formula & space group & case & functional & surface energy per unit area [J/m^2] \\
\hline
CdAl2Te4 & Fd-3m & (210) surface & ML-r²SCAN & 0.32 \\
cadmium sulphide & P3221, trigonal & (10-12) slab & ML-r2SCAN+rVV10 & 0.55 \\
Na5N4S2 & Cmcm, orthorhombic & (010) slab & ML-r²SCAN & 0.31 \\
ScPd & P4/nmm, tetragonal & (103) slab & ML-r²SCAN & 1.34 \\